Surrogate-model predictions

hexagonal Zr (101̄1) covered by bcc Mo (100) by ML-predicted r²SCAN+rVV10 → work of separation 5.1 J/m²
Fm-3m LiI(111) on P42/mnm GeO2(100) by ML-predicted r²SCAN+rVV10 → work of separation 0.46 J/m²
trigonal MgI₂ (011̄1) covered by A15 Nb₃Te (110) by ML-predicted r²SCAN+rVV10 (remark: this method failed a lab check: work of separation) → work of separation 1.33 J/m²
tetragonal BaTiO₃ (110) covered by chalcopyrite MgGeAs₂ (110) by ML-predicted r²SCAN+rVV10 → work of separation 1.24 J/m²
orthorhombic YGe (111) covered by hexagonal Pt₂Si₃ (0001) by ML-predicted r²SCAN+rVV10 → work of separation 2.27 J/m²
rhombohedral Ni₃S₂ (101̄1) covered by pyrochlore Bi₂Ir₂O₇ (110) by ML-predicted r²SCAN+rVV10 → work of separation 1.57 J/m²
hexagonal Nb₃Se₄ (101̄0) covered by bcc Ta (100) by ML-predicted r²SCAN+rVV10 → work of separation 2.28 J/m²
P-6m2 NbN(10-10) on Pnna GeAsSe(001) by ML-predicted r²SCAN+rVV10 (remark: this method failed a lab check: work of separation) → work of separation 0.3 J/m²
wurtz-stannite Cu₂ZnSiS₄ (010) covered by hcp Er (0001) by ML-predicted r²SCAN+rVV10 (remark: this method failed a lab check: work of separation) → work of separation 1.97 J/m²
Fm-3m Ir(110) on Fm-3m YB12(110) by ML-predicted r²SCAN+rVV10 → work of separation 4.63 J/m²
orthorhombic Pd₃S (111) covered by orthorhombic BaPd (010) by ML-predicted r²SCAN+rVV10 → work of separation 2.05 J/m²
F-43m NdPdBi(100) on P4/nmm LaOCl(001) by ML-predicted r²SCAN+rVV10 → work of separation 0.44 J/m²